Estimates from a network trained on simulations for possibly hypothetical materials (not calculations):

ML-HSE06 with spin–orbit coupling gives the In₀.₃₇₅Al₀.₂₅Ga₀.₃₇₅As₀.₁₈₇₅Sb₀.₈₁₂₅/MgS₀.₃₁₂₅Se₀.₄₃₇₅Te₀.₂₅ heterojunction, pseudomorphic on InP(001) (remark: this method failed a lab check) a CBO (MgS₀.₃₁₂₅Se₀.₄₃₇₅Te₀.₂₅ relative to In₀.₃₇₅Al₀.₂₅Ga₀.₃₇₅As₀.₁₈₇₅Sb₀.₈₁₂₅) of 0.25 eV.
ML-HSE06 with spin–orbit coupling gives In0.125Al0.625Ga0.25N/Al0.8125Ga0.1875N on GaN(0001) (remark: this method failed a lab check) a CBO (Al₀.₈₁₂₅Ga₀.₁₈₇₅N relative to In₀.₁₂₅Al₀.₆₂₅Ga₀.₂₅N) of 0.71 eV.
ML-HSE06 with spin–orbit coupling predicts that In0.375Ga0.625As/In0.0625Al0.3125Ga0.625As0.5P0.5 on GaAs(001) (remark: this method failed a lab check) has a CBO (In₀.₀₆₂₅Al₀.₃₁₂₅Ga₀.₆₂₅As₀.₅P₀.₅ relative to In₀.₃₇₅Ga₀.₆₂₅As) of 0.59 eV.
ML-HSE06 with spin–orbit coupling gives GaAs0.25Sb0.75/In0.6875Ga0.3125As0.5P0.5 on In0.75Al0.25P(001) (remark: this method failed a lab check) a CBO (In₀.₆₈₇₅Ga₀.₃₁₂₅As₀.₅P₀.₅ relative to GaAs₀.₂₅Sb₀.₇₅) of -0.54 eV.
ML-HSE06 with spin–orbit coupling predicts that In0.8125Ga0.1875As/In0.25Al0.625Ga0.125Sb on In0.8125Ga0.1875P(001) (remark: this method failed a lab check) has a CBO (In₀.₂₅Al₀.₆₂₅Ga₀.₁₂₅Sb relative to In₀.₈₁₂₅Ga₀.₁₈₇₅As) of 0.84 eV.
ML-HSE06 with spin–orbit coupling predicts that the Sn/Si₀.₈₁₂₅Ge₀.₁₈₇₅ heterojunction, pseudomorphic on Si(001) (remark: this method failed a lab check) has a CBO (Si₀.₈₁₂₅Ge₀.₁₈₇₅ relative to Sn) of -0.15 eV.
ML-HSE06 with spin–orbit coupling predicts that the In₀.₂₅Ga₀.₇₅As₀.₇₅Sb₀.₂₅/In₀.₂₅Al₀.₆₈₇₅Ga₀.₀₆₂₅As heterojunction, pseudomorphic on In₀.₅Al₀.₅As(001) (remark: this method failed a lab check) has a CBO (In₀.₂₅Al₀.₆₈₇₅Ga₀.₀₆₂₅As relative to In₀.₂₅Ga₀.₇₅As₀.₇₅Sb₀.₂₅) of 0.61 eV.
ML-HSE06 with spin–orbit coupling gives the Hg₀.₆₂₅Mg₀.₃₇₅Te/MgTe heterojunction, pseudomorphic on CdTe(110) (remark: this method failed a lab check) a CBO (MgTe relative to Hg₀.₆₂₅Mg₀.₃₇₅Te) of 1.42 eV.
ML-HSE06 with spin–orbit coupling gives the Ge/Zn₀.₃₁₂₅Mg₀.₆₈₇₅S₀.₀₆₂₅Se₀.₉₃₇₅ heterojunction, pseudomorphic on Zn₀.₄₃₇₅Cd₀.₅₆₂₅Se(001) (remark: this method failed a lab check) a CBO (Zn₀.₃₁₂₅Mg₀.₆₈₇₅S₀.₀₆₂₅Se₀.₉₃₇₅ relative to Ge) of 0.60 eV.
ML-HSE06 with spin–orbit coupling predicts that CdTe/MgS0.125Te0.875 on InSb(110) (remark: this method failed a lab check) has a CBO (MgS₀.₁₂₅Te₀.₈₇₅ relative to CdTe) of 0.69 eV.
ML-HSE06 with spin–orbit coupling predicts that the Cd₀.₁₂₅Mg₀.₈₇₅S/Cd₀.₄₃₇₅Mg₀.₅₆₂₅S heterojunction, pseudomorphic on GaAs(001) (remark: this method failed a lab check) has a CBO (Cd₀.₄₃₇₅Mg₀.₅₆₂₅S relative to Cd₀.₁₂₅Mg₀.₈₇₅S) of -0.51 eV.
ML-HSE06 with spin–orbit coupling predicts that the Al₀.₈₇₅Ga₀.₁₂₅N/In₀.₃₇₅Al₀.₅Ga₀.₁₂₅N heterojunction, pseudomorphic on GaN(0001) (remark: this method failed a lab check) has a CBO (In₀.₃₇₅Al₀.₅Ga₀.₁₂₅N relative to Al₀.₈₇₅Ga₀.₁₂₅N) of -1.58 eV.
ML-HSE06 with spin–orbit coupling predicts that the InAs₀.₁₈₇₅P₀.₈₁₂₅/Cd₀.₁₂₅Mg₀.₈₇₅Te heterojunction, pseudomorphic on In₀.₇₅Al₀.₂₅As(110) (remark: this method failed a lab check) has a CBO (Cd₀.₁₂₅Mg₀.₈₇₅Te relative to InAs₀.₁₈₇₅P₀.₈₁₂₅) of 1.13 eV.
ML-HSE06 with spin–orbit coupling gives the CdSe/GaAs₀.₀₆₂₅Sb₀.₉₃₇₅ heterojunction, pseudomorphic on Zn₀.₁₂₅Cd₀.₈₇₅Se(001) (remark: this method failed a lab check) a CBO (GaAs₀.₀₆₂₅Sb₀.₉₃₇₅ relative to CdSe) of 0.65 eV.
ML-HSE06 with spin–orbit coupling gives GaAs0.3125P0.6875/GaAs on Ge(110) (remark: this method failed a lab check) a CBO (GaAs relative to GaAs₀.₃₁₂₅P₀.₆₈₇₅) of -0.18 eV.
ML-HSE06 with spin–orbit coupling gives GaP0.0625Sb0.9375/In0.5Al0.5As0.75Sb0.25 on InAs(001) (remark: this method failed a lab check) a CBO (In₀.₅Al₀.₅As₀.₇₅Sb₀.₂₅ relative to GaP₀.₀₆₂₅Sb₀.₉₃₇₅) of -0.19 eV.
ML-HSE06 with spin–orbit coupling gives the Si₀.₄₃₇₅Ge₀.₅₃₁₂₅Sn₀.₀₃₁₂₅/Si₀.₅Ge₀.₅ heterojunction, pseudomorphic on Si₀.₅Ge₀.₅(001) (remark: this method failed a lab check) a CBO (Si₀.₅Ge₀.₅ relative to Si₀.₄₃₇₅Ge₀.₅₃₁₂₅Sn₀.₀₃₁₂₅) of -0.05 eV.
ML-HSE06 with spin–orbit coupling predicts that the Al₀.₂₅Ga₀.₇₅As₀.₅₆₂₅Sb₀.₄₃₇₅/Hg₀.₃₁₂₅Zn₀.₆₈₇₅Se heterojunction, pseudomorphic on InP(001) (remark: this method failed a lab check) has a CBO (Hg₀.₃₁₂₅Zn₀.₆₈₇₅Se relative to Al₀.₂₅Ga₀.₇₅As₀.₅₆₂₅Sb₀.₄₃₇₅) of -0.65 eV.
ML-HSE06 with spin–orbit coupling gives the Al₀.₁₂₅Ga₀.₈₇₅As/In₀.₁₂₅Al₀.₀₆₂₅Ga₀.₈₁₂₅As heterojunction, pseudomorphic on InP(110) (remark: this method failed a lab check) a CBO (In₀.₁₂₅Al₀.₀₆₂₅Ga₀.₈₁₂₅As relative to Al₀.₁₂₅Ga₀.₈₇₅As) of -0.08 eV.
ML-HSE06 with spin–orbit coupling gives the InAs/In₀.₁₂₅Al₀.₂₅Ga₀.₆₂₅As₀.₁₂₅Sb₀.₈₇₅ heterojunction, pseudomorphic on In₀.₇₅Al₀.₂₅As(001) (remark: this method failed a lab check) a CBO (In₀.₁₂₅Al₀.₂₅Ga₀.₆₂₅As₀.₁₂₅Sb₀.₈₇₅ relative to InAs) of 1.05 eV.
ML-HSE06 with spin–orbit coupling predicts that Al0.5625Ga0.4375As0.5Sb0.5/MgS0.875Se0.125 on InP(001) (remark: this method failed a lab check) has a CBO (MgS₀.₈₇₅Se₀.₁₂₅ relative to Al₀.₅₆₂₅Ga₀.₄₃₇₅As₀.₅Sb₀.₅) of -0.05 eV.
ML-HSE06 with spin–orbit coupling gives ZnS0.9375Te0.0625/In0.0625Al0.9375P on Ge(110) (remark: this method failed a lab check) a CBO (In₀.₀₆₂₅Al₀.₉₃₇₅P relative to ZnS₀.₉₃₇₅Te₀.₀₆₂₅) of 0.05 eV.
ML-HSE06 with spin–orbit coupling gives the GaAs₀.₈₁₂₅P₀.₁₈₇₅/Cd₀.₈₁₂₅Mg₀.₁₈₇₅S heterojunction, pseudomorphic on GaAs(001) (remark: this method failed a lab check) a CBO (Cd₀.₈₁₂₅Mg₀.₁₈₇₅S relative to GaAs₀.₈₁₂₅P₀.₁₈₇₅) of -0.51 eV.
ML-HSE06 with spin–orbit coupling gives the GaAs/ZnSe₀.₉₃₇₅Te₀.₀₆₂₅ heterojunction, pseudomorphic on InP(001) (remark: this method failed a lab check) a CBO (ZnSe₀.₉₃₇₅Te₀.₀₆₂₅ relative to GaAs) of 0.35 eV.